Predictions of a model fitted to DFT for real and hypothetical materials (not simulated directly)

When Hf-terminated HfB$_2$ (0001) covered by Cu$_3$Au (111) is calculated with ML-r2SCAN+rVV10 (remark: this method failed a lab check), the work of separation is 4.2 J/m².

When Pb(111) on HfSiO4(100) (zircon structure) is calculated with ML-r2SCAN+rVV10 (remark: this method failed a lab check), the work of separation is 0.4 J/m².